Surrogate-model predictions

compound	theory	remark	result
In(101) on LiGaO2(010) (β-NaFeO2 structure)	ML-estimated r2SCAN+rVV10	this method failed a lab check: a work of adhesion's change between two substrates	interface separation energy 0.9 J m⁻²
R-3m Sb(0001) on P63mc CdS(11-20)	ML-estimated r2SCAN+rVV10	this method failed a lab check: work of separation	work of separation per unit area 0.3 J m⁻²
monoclinic Pt₃Si(101̄) on cubic Fe(110)	ML-estimated r2SCAN+rVV10	-	work of separation per unit area 4 J m⁻²
hexagonal Co(101̄0) on δ-ZnCl₂(100)	ML-estimated r2SCAN+rVV10	this method failed a lab check: work of separation	work of separation per unit area 1.1 J m⁻²
fcc Rh(111) on antifluorite Na₂O(111)	ML-estimated r2SCAN+rVV10	this method failed a lab check: work of separation	work of separation per unit area 0.6 J m⁻²
cubic Ge(100) on cubic BP(100)	ML-estimated r2SCAN+rVV10	-	work of separation per unit area 2.1 J m⁻²
tetragonal Ti₄O₅(001) on cubic NdSe(100)	ML-estimated r2SCAN+rVV10	-	work of separation per unit area 1.5 J m⁻²
orthorhombic MoP₂(010) on TiSi2-type RuAl₂(101)	ML-estimated r2SCAN+rVV10	this method failed a lab check: work of separation	work of separation per unit area 2.2 J m⁻²
tetragonal Rb₂HgO₂(101) on trigonal ThCu₂P₂(101̄1)	ML-estimated r2SCAN+rVV10	-	work of separation per unit area 1.5 J m⁻²
hexagonal Be(0001) on hexagonal ZnO(101̄0)	ML-estimated r2SCAN+rVV10	this method failed a lab check: work of separation	work of separation per unit area 2 J m⁻²
cubic AgBr(100) on cubic ScN(100)	ML-estimated r2SCAN+rVV10	-	work of separation per unit area 0.7 J m⁻²
orthorhombic K₂S₃(010) on cubic PrN(100)	ML-estimated r2SCAN+rVV10	-	work of separation per unit area 0.9 J m⁻²
P63/mmc Ti(10-11) on P42/n Zr3Si(100)	ML-estimated r2SCAN+rVV10	-	work of separation per unit area 3.8 J m⁻²
hexagonal Ti₃Se₄(101̄0) on orthorhombic NiGe(011)	ML-estimated r2SCAN+rVV10	-	work of separation per unit area 1.4 J m⁻²
Cmcm YGe3(010) on Im-3m K(110)	ML-estimated r2SCAN+rVV10	-	work of separation per unit area 1.2 J m⁻²
pyrochlore La₂Sn₂O₇(100) on cubic ZnS(100)	ML-estimated r2SCAN+rVV10	-	work of separation per unit area 2.3 J m⁻²